Surrogate-model predictions

We ran ML-predicted r2SCAN+rVV10 on hexagonal Ta4AlC3(0001) with an orthorhombic HfGe2(010) overlayer and found that its work of interfacial separation is 4.3 J m⁻². We ran ML-predicted r2SCAN+rVV10 on monoclinic Nb6C5(021) with a hexagonal Hf(0001) overlayer and found that its work of interfacial separation is 4.7 J m⁻². We ran ML-predicted r2SCAN+rVV10 on cubic RbF(100) with a tetragonal ZnSnAs2(110) overlayer and found that its work of interfacial separation is 0.2 J m⁻². When trigonal CaCd2Sb2(10-11) with a monoclinic TaAs2(20-1) overlayer is calculated with ML-predicted r2SCAN+rVV10 (remark: this method failed a lab check: work of separation), the work of interfacial separation is 0.8 J m⁻². We ran ML-predicted r2SCAN+rVV10 on Pm-3m NbIr3(111) on P-6m2 WN(10-10) and found that its work of interfacial separation is 2.8 J m⁻². We ran ML-predicted r2SCAN+rVV10 on tetragonal FeF2(101) with a tetragonal Nb5Te4(110) overlayer (remark: this method failed a lab check: work of separation) and found that its work of interfacial separation is 1 J m⁻². We ran ML-predicted r2SCAN+rVV10 on Im-3m Ta(110) on Fm-3m TiC(100) and found that its work of interfacial separation is 4.3 J m⁻². When P41212 TeO2(101) on Pnma BeAl2O4(010) is calculated with ML-predicted r2SCAN+rVV10, the work of interfacial separation is 1.1 J m⁻². We ran ML-predicted r2SCAN+rVV10 on La2O3(0001) (A-type sesquioxide type) covered by CuPd(110) (remark: this method failed a lab check: a work of adhesion's change between two substrates) and found that its work of separation (WoS) is 1.1 J m⁻². We ran ML-predicted r2SCAN+rVV10 on tetragonal TiAl3(101) with a monoclinic NbSb2(001) overlayer and found that its work of interfacial separation is 2.9 J m⁻². We ran ML-predicted r2SCAN+rVV10 on hexagonal Ru(10-10) with a cubic TiIr3(110) overlayer and found that its work of interfacial separation is 5.1 J m⁻². When cubic PbTiO3(100) with a hexagonal ZnS(0001)B overlayer is calculated with ML-predicted r2SCAN+rVV10, the work of interfacial separation is 0.5 J m⁻². We ran ML-predicted r2SCAN+rVV10 on cubic NbIr3(111) with a tetragonal MoO2(100) overlayer and found that its work of interfacial separation is 2.7 J m⁻². We ran ML-predicted r2SCAN+rVV10 on trigonal TiS2(0001) with a hexagonal WSe2(0001) overlayer and found that its work of interfacial separation is 0.4 J m⁻². We ran ML-predicted r2SCAN+rVV10 on trigonal Mg3Sb2(01-11) with a hexagonal Ti(0001) overlayer (remark: this method failed a lab check: work of separation) and found that its work of interfacial separation is 1.9 J m⁻². When Cmce Ga(001) on P63/mmc Mg(0001) is calculated with ML-predicted r2SCAN+rVV10, the work of interfacial separation is 1.4 J m⁻². When tetragonal LaCuOSe(101) with a cubic Au(100) overlayer is calculated with ML-predicted r2SCAN+rVV10 (remark: this method failed a lab check: work of separation), the work of interfacial separation is 1.1 J m⁻². When orthorhombic RbO(001) with a cubic MgAl2O4(110) overlayer is calculated with ML-predicted r2SCAN+rVV10, the work of interfacial separation is 0.3 J m⁻². When orthorhombic SrCaSn(100) with a hexagonal NiAs(10-10) overlayer is calculated with ML-predicted r2SCAN+rVV10 (remark: this method failed a lab check: work of separation), the work of interfacial separation is 1.6 J m⁻². We ran ML-predicted r2SCAN+rVV10 on orthorhombic RuB2(110) with a hexagonal Zr5Si3(10-10) overlayer and found that its work of interfacial separation is 4.4 J m⁻². When cubic Nb3Te(100) with an orthorhombic ZrSi2(010) overlayer is calculated with ML-predicted r2SCAN+rVV10, the work of interfacial separation is 4.4 J m⁻². We ran ML-predicted r2SCAN+rVV10 on rhombohedral BaGeF6(01-12) with an orthorhombic RuB2(001) overlayer (remark: this method failed a lab check: work of separation) and found that its work of interfacial separation is 0.9 J m⁻². We ran ML-predicted r2SCAN+rVV10 on Pm-3m SrMnO3(110) on F-43m ZnS(110) and found that its work of interfacial separation is 1 J m⁻². We ran ML-predicted r2SCAN+rVV10 on trigonal Tm2O2S(01-11) with an orthorhombic ZrSi2(001) overlayer (remark: this method failed a lab check: work of separation) and found that its work of interfacial separation is 1.7 J m⁻². When tetragonal NiF2(100) with a cubic TiW(100) [bcc (100)] overlayer is calculated with ML-predicted r2SCAN+rVV10 (remark: this method failed a lab check: work of separation), the work of interfacial separation is 1.5 J m⁻². When P4/mmm MnIr(112) on Pm-3m YAg(100) is calculated with ML-predicted r2SCAN+rVV10, the work of interfacial separation is 3.6 J m⁻². We ran ML-predicted r2SCAN+rVV10 on Mo-ended Mo3Si(001) (A15 type) covered by Ni(001) (remark: this method has passed no lab check, and failed one on pairs that react) and found that its work of separation (WoS) is 4.1 J m⁻². When cubic ZnS(110) with a cubic CoAl(110) overlayer is calculated with ML-predicted r2SCAN+rVV10 (remark: this method failed a lab check: work of separation), the work of interfacial separation is 1.3 J m⁻². When tetragonal SmSF(001) with a hexagonal Be(0001) overlayer is calculated with ML-predicted r2SCAN+rVV10 (remark: this method failed a lab check: work of separation), the work of interfacial separation is 1.1 J m⁻². We ran ML-predicted r2SCAN+rVV10 on cubic ZnSe(111)B with an orthorhombic YGe(001) overlayer (remark: this method failed a lab check: work of separation) and found that its work of interfacial separation is 1.5 J m⁻². We ran ML-predicted r2SCAN+rVV10 on KCl(110) (rock salt type) covered by Mo(110) (remark: this method failed a lab check: a work of adhesion's change between two substrates) and found that its work of separation (WoS) is 0.6 J m⁻². When Fm-3m Pt(110) on Pm-3m TmIn3(100) is calculated with ML-predicted r2SCAN+rVV10, the work of interfacial separation is 4.2 J m⁻².